| Formula | Space group | Functional | IP [eV] |
|---|---|---|---|
| triclinic Lu6Mg3O2N2Se6F2 (111) surface | P-1, triclinic | ML-r2SCAN+rVV10 | 5.28 |
| monoclinic Bi2OSe2 (100) surface | C2/m, monoclinic | ML-r2SCAN+rVV10 | 5.37 |